Estimates, from a fitted model

# ML-estimated Poisson's ratio σ; ML-estimated total thermal conductivity [W/(m K)]
Zr3Ta2C3N2 is 0.21 27
Ca2CeNbO6 is 0.29 1.9
LaTaHo2O7 is 0.26 1.1
Al6As is 0.28 32
HfBr4 is 0.27 0.9
Eu2ErNbO7 [#63] is 0.27 1.6
SrGd2Fe2O7 is 0.30 3.5
RuBr4 [#65] is 0.28 1.4
Zr9W4Ni is 0.36 9
Ti3Si0.61Ge0.39C2 is 0.20 33
FeSi0.25Ge0.75 is 0.27 2.8
Sr(HO)2 [P-3m1] is 0.24 8
NbTiNi is 0.33 12
Hf3SiC2 is 0.21 29
SrSm2In2O7 [I4/mmm] is 0.29 2.2
MgSiS3 is 0.26 2.9
TbV4Cr is 0.36 7.0
ZrCoH4C4 is 0.29 7.0
Na2NiI2Br2 is 0.30 0.9
Sn0.99Pb0.01 is 0.33 46
MnCu2Sb is 0.36 21
MnAlRh2 is 0.30 26
La2.61Ho0.39NbO7 is 0.26 0.9
La2Al8Ge2O19 is 0.31 2.8
V6AlSiC4 is 0.21 14
S0.2Ir0.8 [#225] is 0.34 20
Ge2I2O is 0.25 1.0
MgSb0.85Sn0.15 is 0.29 1.8
TaGdV is 0.32 10
PtBr2 is 0.30 3.8
KEu(FeP)4 is 0.20 4.4
Ti0.3Si0.7F5 is 0.21 2.4